Machine-learning estimates, not calculations

At the surrogate r²SCAN+rVV10 level, a cubic scandium trialuminide (110)/hexagonal osmium(10-11) stack shows an ideal work of separation of 4.39 J/m^2.